Within ML-r²SCAN+U, Na6VNiAuO7 (space group P21) is found to have a predicted VBM–CBM gap of 2.48 eV.

BiFe15N16 (space group P21) was studied in ML-r²SCANh, where its predicted VBM–CBM gap equals 1.12 eV.